compound	functional	remark	ΔEf [eV atom⁻¹]
amorphous As39Si6Te44S11	ML-r2SCAN+D3	a learned potential made the glass	0.04
amorphous 48Sc2O3–43Ta2O5–9Al2O3 (mol%)	ML-r2SCAN	a learned potential made the glass	-3.19
amorphous Si55La41Mg4 oxide	ML-r2SCAN	a learned potential made the glass	-3.29
amorphous Sc50Si28Al22 oxide	ML-r2SCAN	a learned potential made the glass	-3.33
amorphous Ge15Sb14Se71	ML-r2SCAN+D3	a learned potential made the glass	-0.13
amorphous Al0.48Si0.44La0.08O1.106N0.409	ML-r2SCAN	a learned potential made the glass	-2.53
amorphous Ge44Te25Se31	ML-r2SCAN+D3	a learned potential made the glass	-0.05
amorphous Si0.63Al0.37O1.232N0.389	ML-r2SCAN	a learned potential made the glass	-2.46
amorphous 54.7Al2O3–16.2Y2O3–29.1SiO2 (mol%)	ML-r2SCAN	a learned potential made the glass	-3.23
amorphous As23Sb9Se68	ML-r2SCAN+D3	a learned potential made the glass	-0.03
amorphous 52.9SiO2–24.3Al2O3–16.2La2O3–6.6Y2O3 (mol%)	ML-r2SCAN	a learned potential made the glass	-3.27
amorphous Ge20Ga4S76	ML-r2SCAN+D3	a learned potential made the glass	-0.19